Surrogate-model predictions

When a complex of silver replacing a silicon atom and substitutional strontium on the silicon sublattice in Si-I is calculated with ML-estimated HSE06 (remark: shallow levels aren't counted), the transition level above valence band (0/-1) is 0.9 eV.